Rough figures, taken from calculations and perturbed at random.

Property: transition level above valence band (0/-1); system: In_Zr in m-O2Zr; approximate HSE06 hybrid DFT value: 0.3 eV.
The approximate r2SCAN meta-GGA data give the transition level above valence band (0/-1) for Ga on Si's site next to Se on Si's site in diamond cubic Si (Fd-3m) (remark: at or just beyond a band edge in HSE06) as 0.9 eV.
With approximate HSE06 hybrid DFT, the transition level above valence band (-2/-3) for V_O–N_O in m-HfO2 (remark: at or just beyond a band edge in HSE06) is about 6.03 eV.
This section concerns Nb_Zr–N_O in baddeleyite (O2Zr), whose transition level above valence band (+3/0) in approximate r2SCAN meta-GGA is about 0.86 eV.
Method: approximate HSE06 hybrid DFT; property: transition level above valence band (0/-1); structure: B on C's site next to B on C's site in C (Fd-3m); value: 1.39 eV.
Modelling O_i–Te_Si in c-Si with approximate HSE06 hybrid DFT, one finds that the transition level above valence band (+1/0) is 1.2 eV.
Approximate HSE06 hybrid DFT predicts the transition level above valence band (-1/-2) for V_W–Re_W in 2H-Se2W to be about 1.3 eV.
For Y_Zr–W_Hf in monoclinic HfO4Zr (Pc, no. 7, an ordered alloy) (remark: some electrons of W_Hf–Y_Zr(-4) may be the host's own), approximate HSE06 hybrid DFT gives the transition level above valence band (-3/-4) as 4.88 eV.
For H_i–Au_Si in diamond cubic Si, the approximate HSE06 hybrid DFT transition level above valence band (-1/-2) is about 1.22 eV.
Our approximate HSE06 hybrid DFT estimate of the transition level above valence band (+1/-1) for H_i–C_O in monoclinic O2Zr is about 3.1 eV.
For Sn_C–Al_C in cubic diamond (C), the approximate r2SCAN meta-GGA transition level above valence band (0/-1) is about 2.78 eV.
The approximate r2SCAN meta-GGA functional places the transition level above valence band (+1/0) for Cl_i–C_Si in diamond cubic Si (Fd-3m, no. 227) (remark: the host may rearrange around C_Si–Cl_i(0)) at about 0.6 eV.
The entry for H_i–V_O in anatase O2Ti (remark: the atom fills the vacancy) records the approximate HSE06 hybrid DFT transition level above valence band (+3/+1) as 3.44 eV.
Estimated transition level above valence band (0/-1) for a vacancy of Hf next to interstitial H in HfO2 (Pca21) (remark: the host may rearrange around v_Hf–H_i(0)) (approximate r2SCAN meta-GGA): about 0.86 eV.
